{"formula": "glassy Ga-Ti-O-N (cation ratio Ga:Ti = 85:15, N/(N+O) = 0.26)", "xc": "an ML model of a learned potential", "mass density ρm [g/cm3]": 4.45}